Estimates, from a fitted model

Columns: ML-estimated lattice constant c [ångströms]; ML-estimated Debye characteristic temperature [K]; ML-estimated bulk modulus K [gigapascals]; ML-estimated hardness [HV]
tetragonal Cs(CdSe)2 [I4/mmm, no. 139]: 13.2 150 25 100
tetragonal La10Si5F4 [I4/mcm, no. 140]: 10.6 260 64 450
trigonal TbCuNiSn2 [P-3m1, no. 164]: 9.4 260 90 370
Eu3Mg12Ir4 [P63/mmc]: 7.2 240 61 310
Sr3Mg2O5Fe2As2 [I4/mmm]: 17.9 360 90 610
tetragonal HfSnS [P4/nmm, no. 129]: 9.0 320 120 410
trigonal Cs2SeF6 [P-3m1, no. 164]: 6.2 150 15 100
tetragonal AgCoO [I4/mmm, no. 139]: 10.6 280 120 370